Na4Rb3KBr8 (R-3m); ML-r2SCAN+rVV10 shifted to the HSE06 gap; RI at 589 nm 1.67
Ba4Te3F2 (C2/c); ML-r2SCAN+rVV10 shifted to the HSE06 gap; RI at 589 nm 2.39
B12H12Br2CuN2 (C2/c); ML-r2SCAN+rVV10 shifted to the HSE06 gap; RI at 589 nm 1.84
Sr2NdNi2GaO7 (Ima2); ML-r2SCAN shifted to the HSE06 gap; RI at 589 nm 2.04
Sr2PdBiO6 (C2/m); ML-r2SCAN shifted to the HSE06 gap; RI at 589 nm 3.19
Ce6Si4Bi2Pd2S19 (P-1); ML-r2SCAN shifted to the HSE06 gap; RI at 589 nm 2.75
KCd2RuO5 (Immm); ML-r2SCAN shifted to the HSE06 gap; RI at 589 nm 2.75
Se7H10GaO10 (P-1); ML-r2SCAN+rVV10 shifted to the HSE06 gap; RI at 589 nm 1.95
Ba2SrUO6 (I4/m); ML-r2SCAN shifted to the HSE06 gap; RI at 589 nm 1.97
K2SrVLa5O12 (P2_1); ML-r2SCAN shifted to the HSE06 gap; RI at 589 nm 1.97
CsCeO2 (R-3m); ML-r2SCAN+U shifted to the HSE06 gap; RI at 589 nm 2.01
Ta3SCl7 (Cm); ML-r2SCAN+rVV10 shifted to the HSE06 gap; RI at 589 nm 2.35
Ca4AsSbBr2 (P2/m); ML-r2SCAN+rVV10 shifted to the HSE06 gap; RI at 589 nm 2.84
NaTlPb2Br6 (R3); ML-r2SCAN+rVV10 shifted to the HSE06 gap; RI at 589 nm 2.19
RaGa12O19 (P6_3mc); ML-r2SCAN shifted to the HSE06 gap; RI at 589 nm 1.93
CsCeBr5 (C2/c); ML-r2SCAN+rVV10 shifted to the HSE06 gap; RI at 589 nm 2.19
TbAlCr2O9 (P-6m2); ML-r2SCAN shifted to the HSE06 gap; RI at 589 nm 2.13
Ba24Ca7MgS28O4 (Imma); ML-r2SCAN+rVV10 shifted to the HSE06 gap; RI at 589 nm 2.18
Sr9Be2Pt3CO18 (P21); ML-r2SCAN+U shifted to the HSE06 gap; RI at 589 nm 2.08
CsPF6 (R-3m); ML-r2SCAN shifted to the HSE06 gap; RI at 589 nm 1.38
CaPb3Cl8 (R-3m); ML-r2SCAN shifted to the HSE06 gap with spin–orbit coupling; RI at 589 nm 2.07
RbWUO6 (P2_1/c); ML-r2SCAN+U shifted to the HSE06 gap; RI at 589 nm 2.03
P4O8 (C2/c); ML-r2SCAN shifted to the HSE06 gap; RI at 589 nm 1.72
C16H18ZnO10 (P-1); ML-r2SCAN+rVV10 shifted to the HSE06 gap; RI at 589 nm 1.81
Na2Sc2TeS3 (P3m1); ML-r2SCAN+rVV10 shifted to the HSE06 gap; RI at 589 nm 2.92
MgCo2F6 (R3); ML-r2SCAN+U shifted to the HSE06 gap; RI at 589 nm 1.49
Rb4Zn2GeP2O11 (P21/c); ML-r2SCAN shifted to the HSE06 gap; RI at 589 nm 1.61
SnON (Pmmn); ML-r2SCAN+U+rVV10 shifted to the HSE06 gap; RI at 589 nm 2.43
Rb3Ca2PaSe6 (C2/m); ML-r2SCAN shifted to the HSE06 gap with spin–orbit coupling; RI at 589 nm 2.29
Sb2CeTe5 (Pnma); ML-r2SCAN+rVV10 shifted to the HSE06 gap; RI at 589 nm 4.24
TlCu3O6 (Cmmm); ML-r2SCAN+U shifted to the HSE06 gap; RI at 589 nm 4.16
AsNH2F2 (P2_1/c); ML-r2SCAN+rVV10 shifted to the HSE06 gap; RI at 589 nm 1.70